Estimates, from a fitted model

For each compound: ML-estimated transverse sound speed [m/s]; ML-estimated formation enthalpy [eV per atom]; ML-estimated Debye characteristic temperature [K]; ML-estimated thermal conductivity κ [W/(cm K)]
ScTe₃Ge = 1772, -0.75, 188, 0.0154
La2Zn3Ge7 = 2522, -0.43, 298, 0.089
IrDyGe = 2431, -0.97, 296, 0.090
Nb₂C = 3735, -0.60, 494, 0.376
ZnHg2I6 = 1100, -0.46, 99.8, 0.00483
Pb0.96Mg0.04O1.968 = 2276, -0.99, 307, 0.092
cubic K₈Zn₁₆.₄₄Cu₁.₅₆Sb₂₈ (#223) = 1939, -0.26, 207, 0.0144
HgPb2Si = 1121, 0.10, 108, 0.112